| Formula | Space group | Case | Method | Result |
|---|---|---|---|---|
| monoclinic AgBiMg$_2$S$_2$Se$_2$ | No. 8 | - | ML-r2SCAN+rVV10 | lattice contribution to the thermal conductivity at 300 K (directional average, single isotope per element, r2SCAN + BTE) 1.14 W/(m·K) |
| monoclinic neodymium beryllium oxide (Nd$_2$Be$_2$O$_5$) | No. 15 | - | ML-r²SCAN | lattice contribution to the thermal conductivity at 300 K (directional average, single isotope per element, r2SCAN + BTE) 2.59 W/(m·K) |
| orthorhombic As$_4$BiSc$_3$Se$_{12}$ | No. 60 | 300 K | ML-r2SCAN+rVV10 | isotopically pure κ$_{ph}$ 1.04 W/(m·K) |
| Ba8Ca4Te9S3 | P-3m1 | at 300 K | ML-r2SCAN+rVV10 | isotopically pure κ$_{ph}$ 2.06 W/(m·K) |
| triclinic potassium cobalt trifluoride | No. 2 | 300 K | ML-r2SCAN+U+rVV10 | isotopically pure κ$_{ph}$ 1.78 W/(m·K) |
| triclinic ordered BaIn$_{1.5}$Ga$_{1.5}$Te$_4$Se | No. 1 | 300 K | ML-r2SCAN+rVV10 | isotopically pure κ$_{ph}$ 0.68 W/(m·K) |
| hexagonal cesium magnesium trichloride | No. 194 | 300 K | ML-r2SCAN+U+rVV10 | isotopically pure κ$_{ph}$ 1.68 W/(m·K) |
| orthorhombic strontium calcium manganese arsenide (Sr$_4$Ca$_3$Mn$_2$As$_6$) | No. 58 | 300 K | ML-r²SCAN | isotopically pure κ$_{ph}$ 1.87 W/(m·K) |
| KNd2NbO6 | P21/c | at 300 K | ML-r2SCAN+rVV10 | isotopically pure κ$_{ph}$ 2.43 W/(m·K) |
| orthorhombic strontium lanthanum oxide (Sr$_2$La$_2$O$_5$) | No. 62 | - | ML-r²SCAN | lattice contribution to the thermal conductivity at 300 K (directional average, single isotope per element, r2SCAN + BTE) 2.00 W/(m·K) |
| trigonal B$_{22}$P$_3$S$_3$Se | No. 164 | - | ML-r2SCAN+rVV10 | lattice contribution to the thermal conductivity at 300 K (directional average, single isotope per element, r2SCAN + BTE) 104 W/(m·K) |
| Sr4AlRuO8 | Cmmm | at 300 K | ML-r²SCAN | isotopically pure κ$_{ph}$ 7.1 W/(m·K) |
| monoclinic SiTe$_3$Tl$_2$ | No. 14 | temperature: 300 | ML-r2SCAN+rVV10 | lattice contribution to the thermal conductivity at 300 K (directional average, single isotope per element, r2SCAN + BTE) 0.277 W/(m·K) |
| orthorhombic CsCuHfS$_4$Zn | No. 40 | 300 K | ML-r2SCAN+rVV10 | isotopically pure κ$_{ph}$ 1.01 W/(m·K) |
| monoclinic potassium gallium chromium oxide (KGaCr$_2$O$_8$) | No. 12 | 300 K | ML-r²SCAN | isotopically pure κ$_{ph}$ 1.60 W/(m·K) |
| rhombohedral strontium scandate | No. 166 | 300 K | ML-r2SCAN+rVV10 | isotopically pure κ$_{ph}$ 8.0 W/(m·K) |